Neural-network predictions for known or invented materials (not first-principles results).

ML-r²SCAN+rVV10 with HSE06 band edges run on V(110) on GaN(10−10) (wurtzite structure) finished: Φ_Bn = 0.95 eV
ML-r²SCAN+rVV10 with HSE06 band edges run on Cu(001) on TiO2(110) (rutile structure) finished: Φ_Bn = 0.46 eV
ML-r²SCAN+rVV10 with HSE06 band edges run on BaO-terminated BaZrO₃(001) with a Nb(110) overlayer finished: Φ_Bn = 0.55 eV
ML-r²SCAN+rVV10 with HSE06 band edges run on Si₂N₂O(010) with a Nb(110) overlayer finished: Φ_Bn = 3.69 eV